Output of a DFT surrogate for materials that may not exist

Calculations on amorphous Te33S26As24Ge9Si8 with ML-r²SCAN+D3 (remark: a learned potential made the glass) yield a formation energy of -0.09 eV/atom.